Task: estimate the ML-r2SCAN meta-GGA result for monoclinic Ca3MgCu3 [#12].
Answer: square root of the mean-square Fermi velocity 4.89 ×10⁵ m/s

Task: estimate the ML-r²SCAN with spin–orbit coupling result for monoclinic BaLiAsSe3 [#12].
Answer: r²SCAN bandgap including SOC 1.42 eV

Task: estimate the ML-r²SCAN+rVV10 and r²SCAN result for monoclinic Bi2CuInO6 [#12].
Answer: sum of infrared (IR) band intensities 7904 km/mol

Task: estimate the ML-r2SCAN meta-GGA result for Ba4Si3Ga [Pmm2].
Answer: square root of the mean-square Fermi velocity 3.12 ×10⁵ m/s

Task: estimate the ML-r²SCAN+rVV10 shifted to the HSE06 gap result for monoclinic Tl9Bi2P4Br27 [#8].
Answer: ideal PCE at 0.5 μm absorber thickness (direct transitions only) 6.0 %

Q: What does ML-r²SCAN+rVV10 give for tetragonal CuSb2Mo2S2F21 [#118]?
A: The estimated min. direct gap (incl. SOC) is 1.01 eV.

Q: What does ML-r²SCAN+rVV10 give for La2PdSn [R3m]?
A: The bare Drude plasma energy is 1.37 eV.

Task: estimate the ML-r2SCAN meta-GGA result for hexagonal TiCuGa [#189].
Answer: Curie–Weiss temperature 68 K

Task: estimate the ML-r2SCAN meta-GGA result for monoclinic Sr3Sm3ThGa3Ag35 [#12].
Answer: mean sound velocity v_m 1.86 km/s

Q: What does ML-r2SCAN meta-GGA give for cubic MgTiPtAl [#216]?
A: The transverse wave speed c_T is 2.71 km/s.

Q: What does ML-HSE06 hybrid DFT give for orthorhombic Hf9SnO20 [#18]?
A: The optical reflectivity at photon energies below E_g is 0.126.

Q: What does ML-r2SCAN meta-GGA give for monoclinic Lu2NiSi6 [#12]?
A: The ρ_0λ product is 26.1 ×10⁻¹⁶ Ω m².